Surrogate-model predictions

[ML-r2SCAN+rVV10] P-3m1 PtSe2(0001) on P6/mmm ZrB2(10-11): work of separation per unit area = 1.19 J m⁻²
[ML-r2SCAN+rVV10] Ti5Se4(100) (I4/m) deposited on Pt6Si5(001) (P21/m): work of separation per unit area = 1.34 J m⁻²
[ML-r2SCAN+rVV10] AlF3(01−12) with a CuPd(110) overlayer (remark: this method failed a lab check: a work of adhesion's change between two substrates): interface separation energy = 0.36 J m⁻²
[ML-r2SCAN+rVV10] MgAg(100) (Pm-3m) deposited on Tc(10-10) (P63/mmc): work of separation per unit area = 2.86 J m⁻²
[ML-r2SCAN+rVV10] NiAs(10-10) (P63/mmc) deposited on GaSb(100) (F-43m) (remark: this method failed a lab check: work of separation): work of separation per unit area = 0.91 J m⁻²
[ML-r2SCAN+rVV10] P63/mmc Er(0001) on P63/mmc MnTe(0001) (remark: this method failed a lab check: work of separation): work of separation per unit area = 1.81 J m⁻²
[ML-r2SCAN+rVV10] Ca4As2O(101) (I4/mmm) deposited on CaMg2Bi2(0001) (P-3m1): work of separation per unit area = 1.15 J m⁻²
[ML-r2SCAN+rVV10] Pt2Si(112) (I4/mmm) deposited on SrRuO3(010) (Pnma): work of separation per unit area = 1.88 J m⁻²
[ML-r2SCAN+rVV10] MgAu(100) (Pm-3m) deposited on Bi(01-15) (R-3m): work of separation per unit area = 1.21 J m⁻²
[ML-r2SCAN+rVV10] ScSi(001) (Cmcm) deposited on Ni3S2(10-11) (R32): work of separation per unit area = 2.14 J m⁻²
[ML-r2SCAN+rVV10] InPS4(100) (I-4) deposited on GeO2(100) (P42/mnm): work of separation per unit area = 0.23 J m⁻²
[ML-r2SCAN+rVV10] Ta(100) (Im-3m) deposited on MgAu(110) (Pm-3m): work of separation per unit area = 2.91 J m⁻²